Estimated by a model fitted to DFT

Al2O3, interstitial N atom in the +1 charge state, corundum by ML-predicted HSE06 => migration energy 2.34 eV
AlN, Se_N with a neighbouring V_N with charge -2, wurtzite by ML-estimated r2SCAN => hopping barrier for long-range diffusion 5.04 eV
Si2N2O in Cmc21, F migration by the interstitial mechanism, orthorhombic, charge +1 by surrogate r2SCAN => migration barrier 1.42 eV
polar orthorhombic HfO2, +2 state of interstitial Cd by estimated HSE06 => migration barrier 1.66 eV
ZnS, W interstitial [+1], zinc-blende by ML-predicted r2SCAN => migration barrier 1.08 eV
zinc-blende GaP, Ge interstitial carrying total charge +2 by ML-predicted r2SCAN => hopping barrier for long-range diffusion 1.34 eV
Ge in Fd-3m, vacancy-assisted Sn on Ge sites (with V_Ge) with charge -2, diamond-cubic by ML-r2SCAN => energy barrier for diffusion (excluding formation) 1.16 eV
AlAs, Ru interstitial [+1], zinc-blende by ML-predicted r2SCAN => migration enthalpy 1 eV
ZnO, Ge(Zn) diffusing via V(Zn) [0], wurtzite by estimated r2SCAN => migration barrier 1.69 eV
rutile SnO2, vacancy-mediated Ge_Sn (V_Sn partner) in the -4 charge state by ML-HSE06 => long-range migration barrier 2.3 eV
GaSb, interstitial S atoms [+2], zinc-blende by surrogate HSE06 => migration barrier 1.1 eV
In2O3 in Ia-3, migration of interstitial Ta, bixbyite, charge +3 by ML-predicted r2SCAN => migration energy 1.81 eV
TaN, Ta-site B with an adjacent Ta vacancy, WC-type by estimated r2SCAN => migration barrier 3.48 eV
WSe2, interstitially diffusing P in the -1 charge state, bulk 2H by estimated HSE06 => migration barrier 1.13 eV
TiO2 in P42/mnm, interstitial scandium diffusion, rutile, charge +3 by ML-predicted HSE06 => diffusion barrier 0.87 eV
InGaAs2, interstitial Bi atom in the +1 charge state, ordered zinc-blende by estimated r2SCAN => diffusion barrier 0.89 eV
GeO2 in P42/mnm, migration of interstitial Mn, rutile, charge +3 by ML-predicted HSE06 => migration energy 1.06 eV
HfSiO4 in I41/amd, interstitial Cu diffusion, zircon-type, charge 0 by ML-estimated HSE06 => migration barrier 0.19 eV
hcp Ru, vacancy-mediated B_Ru (V_Ru partner) by ML-estimated r2SCAN => long-range migration barrier 1.6 eV
wurtzite BeO, diffusing Pd interstitials carrying total charge +2 by surrogate r2SCAN => long-range migration barrier 1.46 eV
BN in P63/mmc, vacancy-mediated Br diffusion, hexagonal, on N's site, paired with a vacancy of N, charge +3 by ML-predicted r2SCAN => long-range migration barrier 5.34 eV
BAs in F-43m, vacancy-mediated C diffusion, zinc-blende, on B's site, paired with a vacancy of B, charge -2 by ML-estimated r2SCAN => energy barrier for diffusion (excluding formation) 3.39 eV
Cu in Fm-3m, P migration by the vacancy mechanism, fcc, on Cu's site, paired with a vacancy of Cu by ML-estimated r2SCAN => migration enthalpy 0.85 eV
C54 TiSi2, Sb(Si) diffusing via V(Si) by ML-r2SCAN => migration barrier 1.17 eV
Y2O3 in Ia-3, Se substituting O and migrating via a O vacancy [+2], bixbyite by ML-predicted HSE06 => long-range migration barrier 1.94 eV
Sc2O3 in Ia-3, Hf interstitial in the +4 charge state, bixbyite by ML-estimated r2SCAN => kinetic barrier to long-range diffusion 2.32 eV
LiTaO3 in R3c, platinum migration by the interstitial mechanism, rhombohedral, charge +2 by ML-predicted r2SCAN => energy barrier for diffusion (excluding formation) 1.95 eV
zircon, ZrSiO4, Ti_i^+3 by ML-predicted r2SCAN => migration barrier 0.59 eV
Si3N4, 0 state of mobile interstitial Bi, β-phase by surrogate HSE06 => hopping barrier for long-range diffusion 0.3 eV
Si in Fd-3m, +2 state of Si-site Ba with an adjacent Si vacancy, diamond-cubic by ML-predicted r2SCAN => diffusion barrier 2.32 eV
fcc Al, K_Al–V_Al pair by estimated r2SCAN => migration barrier 1.4 eV
CdTe, +1 state of the Nb_Cd–V_Cd complex, zinc-blende by ML-predicted r2SCAN => energy barrier for diffusion (excluding formation) 1.52 eV